| compound | space group | method | C44 [GPa] |
|---|---|---|---|
| Al4Ca2Ge2Pt3 | Cmmm | ML-r2SCAN | 40.3 |
| BeF14Ga3Sn | Fm-3m | ML-r2SCAN | 26.3 |
| Ba3MnS6Sc | R-3c | ML-r2SCAN+rVV10 | 30.4 |
| NbS2Se2Y | P2_1 | ML-r2SCAN+rVV10 | 14.0 |